Properties predicted by machine learning for possibly hypothetical materials:

Formula	Symmetry	Functional	Remark	Result
hexagonal WLa6Sb2	P-62m, hexagonal	ML-DFT (r2SCAN)	-	ΔHf -0.60 eV/atom
amorphous Fe83Si17 oxide	-	ML-DFT (r2SCAN)	a learned potential made the glass	ε(0) 12.1
Na4Sm3YSi4O16	P1	ML-DFT (r2SCAN)	-	effective hole mass 8.4 m_0
YIr2Si2	P4/nmm	ML-hybrid DFT (HSE06)	-	predicted bandgap 0.00 eV